Estimates, from a fitted model

Each compound, then its ML-estimated incompressibility [GPa]
Hf2P2Ge2Co: 149
ordered Hf0.75Ti0.25Fe2: 176
NaMg2CuF7: 70
Tm6SeO12: 166
Ca0.9Ba0.1: 16.8
Al2.01SiO4.43F0.3H1.7: 95
YCo4P12: 152
Ti2Fe3: 178